Neural-network predictions for possibly hypothetical materials:

amorphous Hf38Zr34Al28 oxide / ML-r2SCAN+rVV10 (remark: a learned potential made the glass) / mass density ρ<sub>m</sub>: 6.63 g/cm^3
non-crystalline B<sub>2</sub>O<sub>3</sub>-SrO-Y<sub>2</sub>O<sub>3</sub>-TiO<sub>2</sub> (molar ratio 47.2:25.6:12.8:14.4) / ML-r2SCAN+rVV10 (remark: a learned potential made the glass) / mass density ρ<sub>m</sub>: 3.41 g/cm^3
non-crystalline Te<sub>81</sub>As<sub>14</sub>Ge<sub>5</sub> / ML-r2SCAN+rVV10 (remark: a learned potential made the glass) / mass density ρ<sub>m</sub>: 5.55 g/cm^3
non-crystalline Ga<sub>2</sub>O<sub>3</sub>-SiO<sub>2</sub>-SrO (30.6 mol% SiO<sub>2</sub> and 8.1 mol% SrO, balance Ga<sub>2</sub>O<sub>3</sub>) / ML-r2SCAN+rVV10 (remark: a learned potential made the glass) / mass density ρ<sub>m</sub>: 4.50 g/cm^3
amorphous Zr73Zn27 oxide / ML-r2SCAN+rVV10 (remark: a learned potential made the glass) / mass density ρ<sub>m</sub>: 5.55 g/cm^3
non-crystalline Ge<sub>34</sub>S<sub>32</sub>Se<sub>22</sub>As<sub>12</sub> / ML-r2SCAN+rVV10 (remark: a learned potential made the glass) / mass density ρ<sub>m</sub>: 3.81 g/cm^3
non-crystalline La<sub>2</sub>O<sub>3</sub>-Al<sub>2</sub>O<sub>3</sub>-Y<sub>2</sub>O<sub>3</sub>-Nb<sub>2</sub>O<sub>5</sub> (molar ratio 44:40:11:5) / ML-r2SCAN+rVV10 (remark: a learned potential made the glass) / mass density ρ<sub>m</sub>: 5.06 g/cm^3
a-Fe<sub>38</sub>Ta<sub>28</sub>Zr<sub>26</sub>C<sub>8</sub> / ML-r²SCAN (remark: a learned potential made the glass) / mass density ρ<sub>m</sub>: 10.08 g/cm^3
amorphous Mg43Al27Si21K9 oxide / ML-r2SCAN+rVV10 (remark: a learned potential made the glass) / mass density ρ<sub>m</sub>: 2.76 g/cm^3
amorphous Sb41As3Se56 / ML-r2SCAN+rVV10 (remark: a learned potential made the glass) / mass density ρ<sub>m</sub>: 5.23 g/cm^3
non-crystalline S<sub>50</sub>Te<sub>44</sub>Sb<sub>6</sub> / ML-r2SCAN+rVV10 (remark: a learned potential made the glass) / mass density ρ<sub>m</sub>: 4.31 g/cm^3
a-Co<sub>72</sub>Ir<sub>28</sub> / ML-r²SCAN (remark: a learned potential made the glass) / mass density ρ<sub>m</sub>: 12.60 g/cm^3
non-crystalline Al<sub>2</sub>O<sub>3</sub>-La<sub>2</sub>O<sub>3</sub>-SrO-Nb<sub>2</sub>O<sub>5</sub> (molar ratio 54.9:14.2:23:8) / ML-r2SCAN+rVV10 (remark: a learned potential made the glass) / mass density ρ<sub>m</sub>: 4.10 g/cm^3
amorphous Si$_{29.2}$Al$_{5.1}$B$_{5.1}$O$_{33.9}$N$_{26.6}$ / ML-r2SCAN+rVV10 (remark: a learned potential made the glass) / mass density ρ<sub>m</sub>: 2.63 g/cm^3
amorphous Sn69Si26Zn5 oxide / ML-r2SCAN+rVV10 (remark: a learned potential made the glass) / mass density ρ<sub>m</sub>: 5.37 g/cm^3
amorphous Ta67Te19Si14 oxide / ML-r2SCAN+rVV10 (remark: a learned potential made the glass) / mass density ρ<sub>m</sub>: 6.40 g/cm^3
amorphous Se19Ge11As6In64 / ML-r2SCAN+rVV10 (remark: a learned potential made the glass) / mass density ρ<sub>m</sub>: 6.27 g/cm^3
amorphous Si55Mg26Al19 oxide / ML-r2SCAN+rVV10 (remark: a learned potential made the glass) / mass density ρ<sub>m</sub>: 2.63 g/cm^3
non-crystalline Cu<sub>67</sub>N<sub>13</sub>Ti<sub>11</sub>Ni<sub>9</sub> / ML-r²SCAN (remark: a learned potential made the glass) / mass density ρ<sub>m</sub>: 7.78 g/cm^3
a-W<sub>90</sub>Y<sub>10</sub> / ML-r²SCAN (remark: a learned potential made the glass) / mass density ρ<sub>m</sub>: 15.95 g/cm^3
amorphous Hf45Al31Ta24 oxide / ML-r2SCAN+rVV10 (remark: a learned potential made the glass) / mass density ρ<sub>m</sub>: 7.56 g/cm^3
a-Co<sub>77</sub>B<sub>16</sub>Fe<sub>7</sub> / ML-r²SCAN (remark: a learned potential made the glass) / mass density ρ<sub>m</sub>: 8.41 g/cm^3
non-crystalline Ga<sub>2</sub>O<sub>3</sub>-SrO (molar ratio 43.9:56.1) / ML-r2SCAN+rVV10 (remark: a learned potential made the glass) / mass density ρ<sub>m</sub>: 4.79 g/cm^3
amorphous Ge45Zr37Sr18 oxide / ML-r2SCAN+rVV10 (remark: a learned potential made the glass) / mass density ρ<sub>m</sub>: 4.70 g/cm^3